formula	space group	system	method	defect formation energy [eV]
tetragonal Cr3InSi	I4/mcm	point defect V_Si^{×}, in the silicon-rich limit	ML-r²SCAN	2.33
trigonal CaSb2O6	P-31m	point defect V_O^{×}, in the oxygen-rich limit	ML-r²SCAN	4.06
Ba6TiZn2Co2	Immm	neutral Zn vacancy, Zn-rich	ML-GGA-PBEsol	0.65
CrSn2	I4/mcm	neutral Sn vacancy, Sn-rich	ML-r²SCAN	1.11
monoclinic B9Pd8Rh4	C2/m	point defect V_Pd^{×}, in the palladium-rich limit	ML-r²SCAN	1.58
rhombohedral Sm2(SO4)3	R-3c	point defect V_O^{×}, in the oxygen-rich limit	ML-r²SCAN	3.18
Ca2Al6O11	Pnnm	neutral O vacancy, O-rich	ML-r²SCAN	6.64
tetragonal AlTi3Mo2N3	P4/mmm	point defect V_N^{×}, in the nitrogen-rich limit	ML-r²SCAN	2.29
monoclinic Ga2Al3Pt8	C2/m	point defect V_Pt^{×}, in the platinum-rich limit	ML-GGA-PBEsol	0.92
orthorhombic Sc3Zn2GaO8	Pbam	point defect V_Zn^{×}, in the zinc-rich limit	ML-r²SCAN	6.13
cubic KBa7Hf4Ta4Se24	P-43m	point defect V_Se^{×}, in the selenium-rich limit	ML-r²SCAN	3.42
monoclinic PdHf2S4	C2/m	point defect V_S^{×}, in the sulfur-rich limit	ML-r²SCAN	3.01
rhombohedral ZnHfO3	R-3	point defect V_O^{×}, in the oxygen-rich limit	ML-r²SCAN	5.74
ThFeSb	F-43m	neutral Fe vacancy, Fe-rich	ML-r2SCAN+rVV10	-0.28
stannite-type Ag2ZnSnS4	-	point defect V_Sn^{×}, in the tin-rich limit	ML-r²SCAN	4.07
trigonal SrIr2Bi6	P321	point defect V_Bi^{×}, in the bismuth-rich limit	ML-r²SCAN	1.63
monoclinic ZrPt2Zn2	P2_1/m	point defect V_Zn^{×}, in the zinc-rich limit	ML-r²SCAN	1.19
hexagonal HgGe2S3	P-62m	point defect V_S^{×}, in the sulfur-rich limit	ML-r²SCAN	1.34
orthorhombic SrEu3Os4Si12	Imm2	point defect V_Eu^{×}, in the europium-rich limit	ML-r²SCAN	3.94
tetragonal FeCuSb	P4/nmm	point defect V_Cu^{×}, in the copper-rich limit	ML-r²SCAN	0.23
CsSr2AlAs2Se	P2/m	neutral Se vacancy, Se-rich	ML-r²SCAN	5.02
trigonal V2W10N13	P-3m1	point defect v_V^{×}, in the vanadium-rich limit	ML-r²SCAN	3.15
monoclinic FeF2	P2_1/c	point defect V_F^{×}, in the fluorine-rich limit	ML-r2SCAN+U	5.87
hexagonal SrIn2	P6_3/mmc	point defect V_Sr^{×}, in the strontium-rich limit	ML-r²SCAN	2.01